# Learned estimates of DFT results for known or invented materials (not calculations)

CaZn2WO6 (R3, no. 146)
functional: ML-r2SCAN
estimated energy band gap: 3.2 eV

Ag3TaS4 (P-43m, no. 215)
functional: ML-r2SCAN
estimated energy band gap: 2.1 eV